Rough figures, taken from calculations and perturbed at random

1. 4H-SiC, oxygen-for-carbon substitution adjacent to a titanium-for-silicon substitution: approximate DFT-HSE06 ε(-1/0) − Ev 3.06 eV
2. monoclinic HfO2, sulfur-for-oxygen substitution adjacent to lithium in an interstitial position: approximate DFT-HSE06 (remark: some electrons of S_O–Li_i(0) may be the host's own; a level of S_O–Li_i may be missing) ε(0/+1) − Ev 5.49 eV